Estimated by a model fitted to DFT

α-quartz SiO2, Hf on Si's site next to S on O's site by estimated HSE06 (remark: shallow levels aren't counted) -> E_C − ε(+1/0) 5.63 eV
monoclinic HfO2, Ta substituting for Hf next to interstitial Mn by ML-HSE06 (remark: shallow levels aren't counted) -> distance of the +3/+2 level below the conduction band 3.26 eV